Values estimated by a neural network for possibly hypothetical materials (not first-principles results)

- K3Al2GaO6 (12-32) surface (#166), from the bulk band edges: ML-DFT-HSE06 valence band maximum below the vacuum level 4.60 eV
- RaMo(AsO4)2 (#12): ML-r²SCAN+U shear modulus μ 31.1 GPa
- Mg3PN (#167), V_N×, nitrogen chemical potential at its upper limit: ML-DFT-r2SCAN formation energy E_f 4.42 eV
- Sc3PS2 (1 1 2) surface (#71): ML-r²SCAN+rVV10 WF 2.99 eV